Formula  Symmetry  Functional  Static dielectric constant ε$_{0}$
Sr$_{3}$Ga$_{4}$O$_{9}$  Cmm2  ML-r²SCAN0  9.6
Zn4Sb2Te3  P21212  ML-DFT-r2SCAN  13.2
Ga$_{2}$Si$_{2}$O$_{7}$  C2/m  ML-DFT-HSE06  10.8
Sr$_{3}$FeScSe$_{6}$  R-3c  ML-r²SCAN+U and HSE06  16.6
Rb$_{3}$Sc(PO$_{4}$)$_{2}$  P1  ML-DFT-r2SCAN  8.2
La$_{21}$YSi$_{7}$As$_{28}$OF$_{8}$  P-1  ML-DFT-r2SCAN  23.3
Au$_{2}$InAlTe$_{4}$  I-4  ML-DFT-r2SCAN  15.1
K$_{3}$LiP$_{2}$O$_{7}$  C222$_{1}$  ML-DFT-r2SCAN  6.9
Ag$_{2}$SiS$_{3}$  Cmc2$_{1}$  ML-r²SCAN and r²SCAN+rVV10  8.9
C4H6AuO5  Pmn21  ML-r²SCAN+rVV10 and HSE06  4.22
Ra2YAg5S6  C2/m  ML-DFT-r2SCAN  15.3
AuI  P-3m1  ML-r²SCAN and r²SCAN+rVV10  7.6
Ca$_{3}$Ta$_{2}$S$_{8}$  Cm  ML-DFT-r2SCAN  18.4
Ga$_{3}$Rh$_{5}$O$_{12}$  R3  ML-r²SCAN and HSE06  11.7
YBiSn$_{2}$O$_{7}$  P-42m  ML-r²SCAN and HSE06  37.4
H$_{5}$C$_{6}$NO$_{4}$  P31c  ML-r²SCANh  3.95
SmErZn$_{2}$O$_{5}$  Pna2$_{1}$  ML-r²SCAN and HSE06  15.7
MgPt2F6  P42/mnm  ML-r²SCAN+U and HSE06  5.23
Ba$_{4}$Ga$_{4}$SnTe$_{12}$  P-42$_{1}$c  ML-r²SCAN and r²SCAN+rVV10  13.3
C$_{8}$H$_{8}$Cl$_{2}$O$_{6}$  P2$_{1}$/c  ML-DFT-r2SCAN  4.59
ordered CdSe$_{0.75}$S$_{0.25}$  R3m  ML-DFT-r2SCAN  9.8
Na$_{2}$Zn$_{2}$Si$_{8}$O$_{19}$  C2  ML-DFT-r2SCAN  5.84
Cs$_{2}$La$_{2}$Si$_{2}$Te$_{7}$  R-3m  ML-r²SCAN and r²SCAN+rVV10  10.3
GaIn2As3  Cc  ML-DFT-r2SCAN  15.7